{"formula": "Cd(TaO)2(PO4)2", "sg": "Fdd2", "xc": "ML-r2SCAN+U and HSE06", "largest longitudinal d [pC/N]": 7.0}
{"formula": "BeMg3Se4", "sg": "I-42m, tetragonal", "xc": "ML-r²SCAN", "largest longitudinal d [pC/N]": 3.3}